Surrogate-model predictions

4H-SiC (P6₃mc), Cl-Pd pair (Cl_C–Pd_C) by estimated DFT-HSE06 -> Eb for Cl_C⁺³ + Pd_C⁰ → (Cl_C-Pd_C)⁺³ (positive means attraction) 0.49 eV